| compound | theory | remark | modulus of elasticity in tension [GPa] |
|---|---|---|---|
| amorphous Ta0.74Al0.26 | ML-r2SCAN meta-GGA | a learned potential made the glass; the modulus is about 15% above a fully relaxed glass's | 158 |